Surrogate-model predictions

When Ta migration by the interstitial mechanism in MoS2 (space group P63/mmc) (bulk 2H, charge +2) is calculated with surrogate r2SCAN, the migration barrier is 1.54 eV.
We ran ML-estimated HSE06 on a Si–Li defect pair (Si$_{i}$–Li$_{i}$) in diamond cubic Si (space group Fd$\bar{3}$m) and found that its pair binding energy for (Li$_{i}$–Si$_{i}$)$^{•••}$ from Li$_{i}^{•}$ + Si$_{i}^{••}$ (positive = bound) is -0.4 eV.
We ran surrogate HSE06 on a Na–Cu defect pair (Na$_{i}$–Cu$_{i}$) in alpha-OSn (space group P4/nmm) and found that its pair binding energy for neutral pair from neutral constituents (positive = bound) is -0.05 eV.
We ran ML-HSE06 on a vacancy–Y defect pair (V$_{Hf}$–Y$_{Hf}$) in monoclinic HfO$_2$ (space group P2$_1$/c) and found that its pair binding energy for (Y$_{Hf}$–V$_{Hf}$)′ from Y$_{Hf}$′ + V$_{Hf}^{×}$ (positive = bound) is 0.32 eV.
When a La–Ca defect pair (La$_{Si}$–Ca$_{Si}$) in zircon (O$_4$SiZr) is calculated with ML-predicted HSE06, the pair binding energy for Fermi level in the middle of the gap (positive = bound) is -0.35 eV.
We ran surrogate HSE06 on a W–Ca defect pair (W$_{Hf}$–Ca$_{Zr}$) in ordered Hf$_{0.5}$Zr$_{0.5}$O$_2$ (space group Pc) (an ordered alloy) and found that its pair binding energy for neutral pair from neutral constituents (positive = bound) is 5.13 eV.
We ran surrogate HSE06 on a Cl–C defect pair (Cl$_{i}$–C$_{As}$) in zinc-blende AsGa and found that its pair binding energy for (C$_{As}$–Cl$_{i}$)$^{×}$ from C$_{As}$′ + Cl$_{i}^{•}$ (positive = bound) is 0.9 eV.
When a H–Se defect pair (H$_{i}$–Se$_{Ge}$) in zinc-blende Si$_{0.5}$Ge$_{0.5}$ (an ordered alloy) is calculated with surrogate HSE06, the pair binding energy for neutral pair from neutral constituents (positive = bound) is 1.54 eV.
We ran ML-predicted HSE06 on B on Ti's site next to interstitial O in anatase TiO2 (space group I41/amd) (remark: shallow levels aren't counted) and found that its acceptor level (0/-) below E$_c$ is 2.06 eV.
When a Zr–Ta defect pair (Zr$_{O}$–Ta$_{Zr}$) in monoclinic O$_2$Zr is calculated with ML-predicted HSE06, the pair binding energy for Fermi level in the middle of the gap (positive = bound) is -0.32 eV.
When diffusion of interstitial Fe in corundum Al$_2$O$_3$ (neutral charge state) is calculated with ML-r2SCAN, the migration barrier is 2.18 eV.
We ran estimated HSE06 on a Na–F defect pair (Na$_{Si}$–F$_{O}$) in alpha-quartz O$_2$Si (remark: shallow levels aren't counted) and found that its acceptor level (0/-) above E$_v$ is 2.33 eV.
When a H–Cl defect pair (H$_{i}$–Cl$_{N}$) in wurtzite AlN (space group P6$_3$mc) is calculated with ML-predicted HSE06, the pair binding energy for (Cl$_{N}$–H$_{i}$)$^{•••}$ from Cl$_{N}^{••}$ + H$_{i}^{•}$ (positive = bound) is -0.85 eV.
We ran estimated HSE06 on a Na–Ca defect pair (Na$_{La}$–Ca$_{Al}$) in rhombohedral AlLaO$_3$ and found that its pair binding energy for neutral pair from neutral constituents (positive = bound) is 1.41 eV.
We ran estimated HSE06 on C on O's site next to interstitial Ni in cubic Y2O3 (space group Ia-3) and found that its pair binding energy for (C$_{O}$–Ni$_{i}$)$^{••••}$ from C$_{O}^{•••}$ + Ni$_{i}^{•}$ (positive = bound) is 0.77 eV.
When a Te–As defect pair (Te$_{N}$–As$_{N}$) in beta-N$_4$Si$_3$ is calculated with ML-predicted HSE06, the pair binding energy for Fermi level in the middle of the gap (positive = bound) is 0.22 eV.
When N on O's site next to Zr on Ga's site in InGaZnO4 (space group P2/m) (an ordered alloy) is calculated with ML-HSE06 (remark: shallow levels aren't counted), the donor level (+/0) above E$_v$ is 1.33 eV.
We ran ML-HSE06 on a P–C defect pair (P$_{Zn}$–C$_{Zn}$) in B4 OZn and found that its pair binding energy for Fermi level in the middle of the gap (positive = bound) is -0.43 eV.
When Zr on Ga's site next to interstitial K in zinc-blende GaSb (space group F-43m) is calculated with estimated HSE06, the pair binding energy for (Zr$_{Ga}$–K$_{i}$)$^{••}$ from Zr$_{Ga}^{•}$ + K$_{i}^{•}$ (positive = bound) is -0.15 eV.
When a Zr–Be defect pair (Zr$_{Sc}$–Be$_{Sc}$) in C-type O$_3$Sc$_2$ is calculated with ML-estimated HSE06, the pair binding energy for Fermi level in the middle of the gap (positive = bound) is 0.48 eV.
When As on O's site next to a vacancy of O in hexagonal La2O3 (space group P-3m1) is calculated with ML-HSE06, the pair binding energy for (As$_{O}$–V$_{O}$)′′′ from As$_{O}$′ + V$_{O}$′′ (positive = bound) is 0.53 eV.
We ran surrogate HSE06 on Cl on P's site next to a vacancy of P in zinc-blende GaP (space group F-43m) and found that its pair binding energy for (Cl$_{P}$–V$_{P}$)′ from Cl$_{P}^{×}$ + V$_{P}$′ (positive = bound) is 1.33 eV.
We ran ML-r2SCAN on V$_{C}$-mediated Hf$_{C}$ diffusion in 3C-CSi (4+ charge state) and found that its migration barrier is 5.58 eV.
We ran surrogate HSE06 on an Y–Cl defect pair (Y$_{Cu}$–Cl$_{O}$) in cuprite Cu$_2$O and found that its pair binding energy for (Cl$_{O}$–Y$_{Cu}$)$^{•}$ from Cl$_{O}$′ + Y$_{Cu}^{••}$ (positive = bound) is 1.28 eV.
We ran ML-predicted HSE06 on an O–O defect pair (O$_{Si}$–O$_{N}$) in sinoite (N$_2$OSi$_2$) (remark: shallow levels aren't counted) and found that its acceptor level (0/-) above E$_v$ is 2.92 eV.
When a N–C defect pair (N$_{i}$–C$_{i}$) in cubic diamond (C) is calculated with ML-HSE06, the pair binding energy for neutral pair from neutral constituents (positive = bound) is 4.86 eV.
We ran ML-predicted HSE06 on a Cl–Al defect pair (Cl$_{F}$–Al$_{Ca}$) in CaF$_2$ (space group Fm$\bar{3}$m) (remark: shallow levels aren't counted) and found that its transition level (4+/3+) above E$_v$ is 0.02 eV.
We ran estimated HSE06 on a Li–Sc defect pair (Li$_{i}$–Sc$_{In}$) in zinc-blende InP and found that its pair binding energy for Fermi level in the middle of the gap (positive = bound) is 0.02 eV.
We ran ML-predicted r2SCAN on V$_{Si}$-mediated Ru$_{Si}$ diffusion in C54 Si$_2$Ti and found that its migration barrier is 1.6 eV.
When a P–N defect pair (P$_{Ga}$–N$_{As}$) in CuAu-I ordered In$_{0.5}$Ga$_{0.5}$As (an ordered alloy) is calculated with ML-HSE06, the pair binding energy for neutral pair from neutral constituents (positive = bound) is 0.69 eV.
We ran ML-r2SCAN on diffusion of interstitial Se in zinc-blende AlAs (neutral charge state) and found that its migration barrier is 1.14 eV.
When a Co–N defect pair (Co$_{i}$–N$_{B}$) in hexagonal BN is calculated with surrogate HSE06, the pair binding energy for Fermi level at the valence band maximum (positive = bound) is -1.29 eV.